Predictions of a model fitted to DFT for possibly hypothetical materials (not simulated directly).

amorphous Co0.62Si0.22B0.16 by ML-r2SCAN meta-GGA (remark: a learned potential made the glass; the modulus is about 15% above a fully relaxed glass's) => modulus of elasticity 194 GPa
amorphous Fe64P18B18 by ML-r2SCAN meta-GGA (remark: a learned potential made the glass; the modulus is about 15% above a fully relaxed glass's) => modulus of elasticity 170 GPa
amorphous Al57Si35Li8 oxide by ML-r²SCAN+rVV10 (remark: a learned potential made the glass) => modulus of elasticity 104 GPa
amorphous Zn67Si19Zr14 oxide by ML-r²SCAN+rVV10 (remark: a learned potential made the glass) => modulus of elasticity 93 GPa
amorphous Fe0.59B0.22Mo0.19 by ML-r2SCAN meta-GGA (remark: a learned potential made the glass; the modulus is about 15% above a fully relaxed glass's) => modulus of elasticity 182 GPa
amorphous Si0.37Ta0.27Ti0.23Sb0.13 by ML-r²SCAN+rVV10 (remark: a learned potential made the glass) => modulus of elasticity 142 GPa
amorphous Nb0.86Ti0.1Ta0.04Ox by ML-r²SCAN+rVV10 (remark: a learned potential made the glass) => modulus of elasticity 70 GPa
amorphous Sb52Te30Se18 by ML-r²SCAN+rVV10 (remark: a learned potential made the glass) => modulus of elasticity 22.8 GPa
amorphous B0.56Zr0.24Al0.2O1.62 by ML-r²SCAN+rVV10 (remark: a learned potential made the glass) => modulus of elasticity 80 GPa
amorphous Nb39La32Ta29 oxide by ML-r²SCAN+rVV10 (remark: a learned potential made the glass) => modulus of elasticity 78 GPa
amorphous gallium indium tin oxide (In/(Ga+In+Sn) = 0.4, Sn/(Ga+In+Sn) = 0.05) by ML-r²SCAN+rVV10 (remark: a learned potential made the glass) => modulus of elasticity 115 GPa
amorphous Si0.71C0.23O0.06 (2.501 g/cm3) by ML-r²SCAN+rVV10 (remark: a learned potential made the glass) => modulus of elasticity 155 GPa
amorphous Hf0.64Al0.19Zr0.14Ti0.03O1.9 by ML-r²SCAN+rVV10 (remark: a learned potential made the glass) => modulus of elasticity 149 GPa
amorphous S0.4Sb0.38As0.16Se0.06 by ML-r²SCAN+rVV10 (remark: a learned potential made the glass) => modulus of elasticity 21.0 GPa
amorphous Hf0.6Zr0.3K0.1O1.85 by ML-r²SCAN+rVV10 (remark: a learned potential made the glass) => modulus of elasticity 128 GPa
amorphous Se0.48Ge0.36La0.16 by ML-r²SCAN+rVV10 (remark: a learned potential made the glass) => modulus of elasticity 34.2 GPa